Compound; Functional; Remark; Result
a-Ti0.58Nb0.42Ox; ML-DFT (r2SCAN); a learned potential made the glass; static relative permittivity 29
P4/nmm ZrS(001) grown on F-43m BP(110); ML-r²SCAN+rVV10; this method failed a lab check; ideal work of separation (W_sep) 0.9 J/m2